Estimated by a model fitted to DFT

Compound, Theory, Remark, Interfacial work of separation [J/m²]
Zr5Al3C (0001) on a Sr (0001) substrate, ML-predicted r2SCAN+rVV10, -, 1.73
CuPd (110)/InTaO4 (−111) stack, ML-predicted r2SCAN+rVV10, this method failed a lab check: a work of adhesion's change between two substrates, 1.25